Predictions of a model fitted to DFT for known or invented materials

monoclinic Sc$_{15}$VGe$_{32}$ (space group #8)
functional: ML-r²SCAN
modulus of elasticity in tension: 142 GPa

hexagonal Pd$_{6}$GaSb$_{2}$ (space group #189)
functional: ML-r²SCAN
reflectivity (633 nm): 59.7 %

Mg5BeAs2Se2O9 (space group P-1)
functional: ML-r²SCAN
vibrational contribution to the free energy at 200 K: 61.5 meV per atom

orthorhombic KBaMnO$_{4}$ (space group #62)
functional: ML-r2SCAN+U
Θ$_{CW}$: -4 K

triclinic CaCo$_{2}$Cu$_{4}$Si$_{6}$ (space group #1)
functional: ML-r²SCAN
v$_{l}$: 6.51 km/s

orthorhombic Nb$_{4}$Cr$_{3}$Fe (space group #47)
functional: ML-r²SCAN
resistivity–mean free path product along the best axis: 7.8 ×10⁻¹⁶ Ω m²

monoclinic Cs$_{2}$La$_{2}$PaS$_{6}$ (space group #12), at 300 K
functional: ML-r2SCAN+rVV10
upper cut-off frequency enclosing 50% of the integrated spectral thermal conductivity κ(ω): 33.3 1/cm

La3Y7BSe9 (space group C2)
functional: ML-r2SCAN+rVV10
imaginary dielectric function ε$_{2}$ (interband only) at 1 eV: 9.8

tetragonal La$_{2}$NiCu$_{4}$Ga$_{3}$ (space group #115)
functional: ML-r²SCAN
electronic DOS at the Fermi energy: 0.655 per eV per atom

cubic ZrMn$_{2}$Co$_{2}$Cu$_{2}$Se$_{10}$ (space group #200)
functional: ML-r2SCAN+rVV10
RMS Fermi velocity: 2.70 ×10⁵ m/s

Gd3Pd2In3 (space group P-62m)
functional: ML-r²SCAN
largest intraband plasma frequency: 4.57 eV

monoclinic BaBiO$_{3}$(001)/rhombohedral AgScO$_{2}$(0001)
functional: ML-r2SCAN+rVV10
dipole potential step across the interface: 0.23 eV

orthorhombic Y$_{4}$CuRu$_{5}$ (space group #28)
functional: ML-r²SCAN
lightness (L*): 79.9

BiGa2CdO6 (space group R3)
functional: ML-r2SCAN+U shifted to the HSE06 gap
589 nm refractive index: 2.45

tetragonal Ni$_{2}$OsZnN (space group #123)
functional: ML-r²SCAN
lowest principal unscreened plasma frequency: 3.49 eV

ZnGa2SnP4 (space group I-42m)
functional: ML-r2SCAN shifted to the HSE06 gap
refractive index n$_{c}$ at 589 nm: 3.47